Surrogate-model predictions

{"compound": "Fm3̄m Au(110)/R3̄m GaGeTe(0001)", "method": "ML-estimated r2SCAN+rVV10", "remark": "this method failed a lab check: work of separation", "work of separation [J/m²]": 0.73}
{"compound": "Pm3̄m TaIr₃(100)/P6₃/mmc Hf₃Al₃C₅(0001)", "method": "ML-estimated r2SCAN+rVV10", "work of separation [J/m²]": 4.92}
{"compound": "Fm3̄m TiC(100)/P4₂/mnm GeO₂(100)", "method": "ML-estimated r2SCAN+rVV10", "remark": "this method failed a lab check: work of separation", "work of separation [J/m²]": 0.53}
{"compound": "Fd3̄m LiGa(111)/R3̄m Bi₂GeTe₄(0001)", "method": "ML-estimated r2SCAN+rVV10", "remark": "this method failed a lab check: work of separation", "work of separation [J/m²]": 0.69}
{"compound": "Imm2 Cu2SnTe3(101) on P63/mmc Sc2O2S(0001)", "method": "ML-estimated r2SCAN+rVV10", "remark": "this method failed a lab check: work of separation", "work of separation [J/m²]": 0.29}
{"compound": "I4/mcm CuAl₂(101)/P4mm BaTiO₃(100)", "method": "ML-estimated r2SCAN+rVV10", "remark": "this method failed a lab check: work of separation", "work of separation [J/m²]": 1.49}
{"compound": "Pm3̄m LaZn(111)/Pm3̄m NdB₆(111)", "method": "ML-estimated r2SCAN+rVV10", "work of separation [J/m²]": 1.96}
{"compound": "F4̄3m NiMnSb(110)/P6₃/mmc SrAgP(101̄0)", "method": "ML-estimated r2SCAN+rVV10", "remark": "this method failed a lab check: work of separation", "work of separation [J/m²]": 1.1}
{"compound": "Cmcm TaB(010)/Im3̄m Cr(110)", "method": "ML-estimated r2SCAN+rVV10", "work of separation [J/m²]": 4.94}
{"compound": "P6₃/mmc Ti(0001)/P4/nmm TaMoN(001)", "method": "ML-estimated r2SCAN+rVV10", "work of separation [J/m²]": 3.37}
{"compound": "Pm3̄m NdHg(100)/Pnma SrCO₃(100)", "method": "ML-estimated r2SCAN+rVV10", "remark": "this method failed a lab check: work of separation", "work of separation [J/m²]": 0.97}
{"compound": "Pmna PdP₂O₆(010)/Pm3̄m CsPbCl₃(100)", "method": "ML-estimated r2SCAN+rVV10", "work of separation [J/m²]": 0.36}
{"compound": "Ta(110) bonded to Y-terminated YB₂(0001)", "method": "ML-estimated r2SCAN+rVV10", "remark": "this method has passed no lab check, and failed one on pairs that react", "work of separation [J/m²]": 2.85}
{"compound": "F4̄3m SiC(110)/Pa3̄ PtAs₂(110)", "method": "ML-estimated r2SCAN+rVV10", "work of separation [J/m²]": 3.25}
{"compound": "I4/mcm Hf₂Ge(211)/Pnma NiGe(101)", "method": "ML-estimated r2SCAN+rVV10", "work of separation [J/m²]": 3.51}
{"compound": "Cmc2₁ SrBi₂Ta₂O₉(100)/P4mm BaTiO₃(100)", "method": "ML-estimated r2SCAN+rVV10", "work of separation [J/m²]": 1.66}
{"compound": "Fm-3m Rh(100) on Fd-3m NdPt2(110)", "method": "ML-estimated r2SCAN+rVV10", "work of separation [J/m²]": 3.92}
{"compound": "R-3m BaTiF6(10-10) on P-421m BaSe3(001)", "method": "ML-estimated r2SCAN+rVV10", "work of separation [J/m²]": 0.43}
{"compound": "Cmc2₁ BaMgF₄(010)/P4̄2₁m BaTe₃(100)", "method": "ML-estimated r2SCAN+rVV10", "work of separation [J/m²]": 0.22}
{"compound": "P2₁3 RhSi(100)/Fm3̄m BaS(100)", "method": "ML-estimated r2SCAN+rVV10", "remark": "this method failed a lab check: work of separation", "work of separation [J/m²]": 1.39}
{"compound": "Pmc2₁ AlGaN₂(010) [wurtzite (10-10)]/P6₃/mmc K₃Bi(0001)", "method": "ML-estimated r2SCAN+rVV10", "work of separation [J/m²]": 1.1}
{"compound": "P4mm BaTiO₃(110)/Cc Cu₂GeSe₃(010)", "method": "ML-estimated r2SCAN+rVV10", "work of separation [J/m²]": 1.12}
{"compound": "Pm3̄n Mo₃Ge(100)/P6̄m2 MoP(101̄0)", "method": "ML-estimated r2SCAN+rVV10", "work of separation [J/m²]": 3.62}
{"compound": "I4/mcm Hf₂Si(101)/Pnnm OsSb₂(010)", "method": "ML-estimated r2SCAN+rVV10", "remark": "this method failed a lab check: work of separation", "work of separation [J/m²]": 2.49}